{"compound": "AgLaPd5S8Th(001) slab", "space_group": "No. 47", "method": "ML-RPBE", "ΔE_CO* (RPBE) [eV]": -0.52}
{"compound": "Cs3K2Al5Si5", "space_group": "Pmma", "system": "(100) surface", "method": "ML-DFT (r2SCAN)", "ΔE_Cl* (r2SCAN) [eV]": -2.17}
{"compound": "CdPt2Y2(100) slab", "space_group": "No. 42", "method": "ML-RPBE", "ΔE_CO* (RPBE) [eV]": -1.01}
{"compound": "Y2Pt3", "space_group": "Cmce", "system": "(010) surface", "method": "an ML model of the study of adsorption in HSE06 (starting from r2SCAN's structures)", "HSE06 adsorption energy of H [eV]": -0.68}
{"compound": "C2Mo2Ta(101) slab", "space_group": "No. 15", "method": "ML-DFT (r2SCAN)", "DFT-r2SCAN OH adsorption energy [eV]": -1.44}
{"compound": "CPtV2(10-10) slab", "space_group": "No. 194", "method": "ML-DFT (r2SCAN)", "DFT-r2SCAN OOH adsorption energy [eV]": 2.33}
{"compound": "MgO6SrTi2(100) slab", "space_group": "No. 107", "method": "an ML model of the study of adsorption in HSE06 (starting from r2SCAN's structures)", "HSE06 adsorption energy of F [eV]": 0.61}
{"compound": "AlO3Ti(101) slab", "space_group": "No. 2", "method": "ML-RPBE", "energy of hydrogen adsorption with the revised Perdew–Burke–Ernzerhof (RPBE) functional [eV]": -0.24}
{"compound": "Y2MnCrO6", "space_group": "P21/c", "system": "(10-3) surface", "method": "ML-DFT (r2SCAN)", "DFT-r2SCAN OH adsorption energy [eV]": -0.79}
{"compound": "Al24Y5(110) slab", "space_group": "No. 217", "method": "ML-RPBE", "ΔE_OH* (RPBE) [eV]": -1.48}
{"compound": "HfP2Zn(110) slab", "space_group": "No. 122", "method": "an ML model of the study of adsorption in HSE06 (starting from r2SCAN's structures)", "HSE06 adsorption energy of H [eV]": 0.00}
{"compound": "YNb4S8", "space_group": "P63/mmc", "system": "(0001) surface", "method": "ML-DFT (r2SCAN)", "ΔE_O* (r2SCAN) [eV]": -0.12}
{"compound": "B2Co6Ge(010) slab", "space_group": "No. 71", "method": "ML-RPBE", "energy of nitrogen adsorption with the revised Perdew–Burke–Ernzerhof (RPBE) functional [eV]": -0.22}
{"compound": "Ga3Te4(0001) slab", "space_group": "No. 166", "method": "ML-RPBE", "ΔE_CO* (RPBE) [eV]": 0.04}
{"compound": "Ge4LaV2(101) slab", "space_group": "No. 139", "method": "ML-RPBE", "energy of hydrogen adsorption with the revised Perdew–Burke–Ernzerhof (RPBE) functional [eV]": -0.23}
{"compound": "BaMn2Ga9", "space_group": "P6/mmm", "system": "(10-10) surface", "method": "ML-RPBE", "ΔE_OH* (RPBE) [eV]": -0.77}
{"compound": "Al3Hf2N4(0001) slab", "space_group": "No. 194", "method": "ML-RPBE", "energy of nitrogen adsorption with the revised Perdew–Burke–Ernzerhof (RPBE) functional [eV]": -0.86}
{"compound": "O6Si2Ti(101) slab", "space_group": "No. 136", "method": "an ML model of the study of adsorption in HSE06 (starting from r2SCAN+rVV10's structures)", "HSE06 adsorption energy of O [eV]": 3.56}
{"compound": "AlCK3(013) slab", "space_group": "No. 63", "method": "ML-DFT (r2SCAN)", "ΔE_O* (r2SCAN) [eV]": -1.65}
{"compound": "AuPd7", "space_group": "Fm-3m", "system": "(111) surface", "method": "ML-RPBE", "energy of hydrogen adsorption with the revised Perdew–Burke–Ernzerhof (RPBE) functional [eV]": -0.47}
{"compound": "CaSnZn(101) slab", "space_group": "No. 62", "method": "ML-RPBE", "energy of nitrogen adsorption with the revised Perdew–Burke–Ernzerhof (RPBE) functional [eV]": 0.13}
{"compound": "Se4Ti5(311) slab", "space_group": "No. 225", "method": "ML-RPBE", "energy of hydrogen adsorption with the revised Perdew–Burke–Ernzerhof (RPBE) functional [eV]": -0.49}
{"compound": "BCs(210) slab", "space_group": "No. 62", "method": "an ML model of the study of adsorption in HSE06 (starting from r2SCAN's structures)", "HSE06 adsorption energy of H [eV]": -0.30}
{"compound": "NNiSiSr(102) slab", "space_group": "No. 129", "method": "ML-RPBE", "energy of oxygen adsorption with the revised Perdew–Burke–Ernzerhof (RPBE) functional [eV]": -0.79}
{"compound": "B6Ta3Zr2(010) slab", "space_group": "No. 65", "method": "an ML model of the study of adsorption in HSE06+D4 (starting from r2SCAN's structures)", "E_ads of OH (HSE06+D4) [eV]": -2.29}
{"compound": "CoNi3Si4(101) slab", "space_group": "No. 88", "method": "an ML model of the study of adsorption in HSE06 (starting from r2SCAN's structures)", "HSE06 adsorption energy of H [eV]": -0.55}
{"compound": "Ge19Li14Mg7Mn19(001) slab", "space_group": "No. 99", "method": "ML-BEEF-vdW, on RPBE's structures", "E_ads of CO (BEEF-vdW) [eV]": -0.70}
{"compound": "C4Hf3Y(100) slab", "space_group": "No. 221", "method": "ML-RPBE", "energy of carbon adsorption with the revised Perdew–Burke–Ernzerhof (RPBE) functional [eV]": 1.55}
{"compound": "O4ReV(001) slab", "space_group": "No. 12", "method": "an ML model of the study of adsorption in HSE06 (starting from r2SCAN's structures)", "HSE06 adsorption energy of H [eV]": -0.70}
{"compound": "La7InAl7SbO24", "space_group": "P1", "system": "(01-1) surface", "method": "an ML model of the study of adsorption in HSE06 (starting from r2SCAN's structures)", "HSE06 adsorption energy of H [eV]": 0.06}
{"compound": "CoHf12Mo6Ru3Sc9W3(11-2) slab", "space_group": "No. 10", "method": "ML-RPBE", "ΔE_CO* (RPBE) [eV]": -2.69}
{"compound": "CoO6Sr4(10-10) slab", "space_group": "No. 176", "method": "an ML model of the study of adsorption in HSE06 (starting from r2SCAN+rVV10's structures)", "CO adsorption energy (HSE06) [eV]": -1.16}